monoclinic Si₂AgBiF₂ in C2/m, no. 12, at 300 K by ML-DFT (r2SCAN) → median lifetime (heat carriers) 6.9 ps
Nb5Ga2As in I4/mcm by ML-DFT (r2SCAN) → cohesive energy 5.63 eV/atom